Formula; Theory; Remark; Work of separation [J/m²]
bilayer of TaNiTe5; ML-r²SCAN+rVV10; this method failed a lab check; 0.347